Estimates for ideal, clean interfaces

| Compound | Method | Remark | Result |
|---|---|---|---|
| Im-3m Ir3Ge7(110) on Pm-3m BaZrO3(110) | ML-r2SCAN+rVV10 | this method failed a lab check: work of separation | work of separation per unit area 1.36 J m-2 |
| Pt(001) on B-ended VB2(0001) (aluminium diboride structure) | ML-r2SCAN+rVV10 | this method has passed no lab check, and failed one on pairs that react | interface separation energy 4.43 J m-2 |
| TiO(001) [C2/m] deposited on FeAl6(001) [Cmcm] | ML-r2SCAN+rVV10 | - | work of separation per unit area 2.14 J m-2 |
| Pm-3m TmIn3(100) on I4/mmm SnF4(001) | ML-r2SCAN+rVV10 | this method failed a lab check: work of separation | work of separation per unit area 1.86 J m-2 |
| PrMg(100) [Pm-3m] deposited on BaO2(001) [I4/mmm] | ML-r2SCAN+rVV10 | this method failed a lab check: work of separation | work of separation per unit area 6.42 J m-2 |
| WO3(001) (monoclinic tungsten trioxide type)–Li(110) interface | ML-r2SCAN+rVV10 | this method failed a lab check: a work of adhesion's change between two substrates | interface separation energy 2.7 J m-2 |
| TaN(10-10) [P-6m2] deposited on Cu2O(110) [Pn-3m] | ML-r2SCAN+rVV10 | this method failed a lab check: work of separation | work of separation per unit area 1.29 J m-2 |
| Al2O3(11−20) (corundum structure)–Sc(0001) interface | ML-r2SCAN+rVV10 | this method failed a lab check: a work of adhesion's change between two substrates | interface separation energy 2.31 J m-2 |
| Ir3Si4(100) [Pnma] deposited on Ni2In3(0001) [P-3m1] | ML-r2SCAN+rVV10 | - | work of separation per unit area 2.53 J m-2 |
| Cr2AlC(0001) [P63/mmc] deposited on Ca3BiN(100) [Pm-3m] | ML-r2SCAN+rVV10 | this method failed a lab check: work of separation | work of separation per unit area 1.89 J m-2 |
| I4/mcm Hf2Si(211) on Fm-3m HoS(100) | ML-r2SCAN+rVV10 | - | work of separation per unit area 1.73 J m-2 |
| BaSrTi2O6(110) [I4mm] [perovskite (100)] deposited on Ag2ZnSnS4(001) [I-42m] | ML-r2SCAN+rVV10 | - | work of separation per unit area 0.81 J m-2 |
| LaMg3(100) [Fm-3m] deposited on Ca4Bi2O(001) [I4/mmm] | ML-r2SCAN+rVV10 | this method failed a lab check: work of separation | work of separation per unit area 0.77 J m-2 |
| Pt(100) [Fm-3m] deposited on PtAl(100) [P213] | ML-r2SCAN+rVV10 | - | work of separation per unit area 3.88 J m-2 |
| SrTiO3(110) [Pm-3m] deposited on BaTiO3(100) [P4mm] | ML-r2SCAN+rVV10 | - | work of separation per unit area 1.52 J m-2 |
| Ta4AlC3(0001) [P63/mmc] deposited on Hf2S(10-10) [P63/mmc] | ML-r2SCAN+rVV10 | - | work of separation per unit area 3.32 J m-2 |
| Re(10-11) [P63/mmc] deposited on MoC(11-20) [P-6m2] | ML-r2SCAN+rVV10 | - | work of separation per unit area 6.08 J m-2 |
| WB2(10-12) [P63/mmc] deposited on CsF(100) [Fm-3m] | ML-r2SCAN+rVV10 | this method failed a lab check: work of separation | work of separation per unit area 0.71 J m-2 |
| ScB12(110) [Fm-3m] deposited on Ta6S(10-1) [C2/c] | ML-r2SCAN+rVV10 | - | work of separation per unit area 4.97 J m-2 |
| CaTiO3(001) (orthorhombic perovskite type)–Mo(110) interface | ML-r2SCAN+rVV10 | this method failed a lab check: a work of adhesion's change between two substrates | interface separation energy 1.96 J m-2 |
| Pd(100) [Fm-3m] deposited on ZnCl2(010) [Pna21] | ML-r2SCAN+rVV10 | this method failed a lab check: work of separation | work of separation per unit area 1.15 J m-2 |
| Nb6C5(110) [C2/m] deposited on Fe(111) [Im-3m] | ML-r2SCAN+rVV10 | - | work of separation per unit area 4.32 J m-2 |
| Ir4Si5(001) [P21/m] deposited on SrBr2(100) [P4/n] | ML-r2SCAN+rVV10 | this method failed a lab check: work of separation | work of separation per unit area 0.65 J m-2 |
| Nd2O2Se(01-11) [P-3m1] deposited on FeAs2(010) [Pnnm] | ML-r2SCAN+rVV10 | - | work of separation per unit area 0.61 J m-2 |